Estimates for ideal, clean interfaces

cubic CoSi2(110)/orthorhombic RuAs2(010) interface by ML-r2SCAN+rVV10 (remark: this method failed a lab check: work of separation) => ideal work of separation (W_sep) 2.6 J/m^2
cubic AcH2(110)/t-HfO2(001) interface by ML-r2SCAN+rVV10 (remark: this method failed a lab check: work of separation) => ideal work of separation (W_sep) 1.16 J/m^2